Surrogate-model predictions

AlN, Fe-La pair (Fe_Al–La_Al) by surrogate HSE06 hybrid DFT (remark: shallow levels aren't counted) → (0/-) charge transition level above the VBM 3.37 eV
low quartz (SiO2), Hf-Be pair (Hf_Si–Be_i) by surrogate HSE06 hybrid DFT (remark: shallow levels aren't counted) → (0/-) charge transition level above the VBM 7.75 eV
monoclinic HfO2, Be-Nb pair (Be_Hf–Nb_Hf) by ML-estimated HSE06 hybrid DFT (remark: shallow levels aren't counted) → (-/2-) charge transition level above the VBM 4.31 eV
corundum (Al2O3), La-Nb pair (La_Al–Nb_Al) by estimated HSE06 hybrid DFT (remark: shallow levels aren't counted) → (2+/+) charge transition level above the VBM 3.87 eV
HfZrO4 [No. 7], Al-Br pair (Al_Hf–Br_O), an ordered alloy by surrogate HSE06 hybrid DFT (remark: shallow levels aren't counted) → (2+/0) charge transition level above the VBM 1.07 eV
baddeleyite (ZrO2), Li-Fe pair (Li_Zr–Fe_i) by ML-estimated HSE06 hybrid DFT (remark: shallow levels aren't counted) → (2+/0) charge transition level above the VBM 1.04 eV